Machine-learning estimates, not calculations

Compound & Theory & Remark & Work of separation [J m⁻²] \\
\hline
I-42m Cu2HgSiTe4(110) on F-43m AlSb(110) & ML-estimated r2SCAN+rVV10 & - & 0.7 \\
LaCu$_{2}$ (10$\bar{1}$1) deposited on InOF (100) & ML-estimated r2SCAN+rVV10 & this method failed a lab check: work of separation & 2.9 \\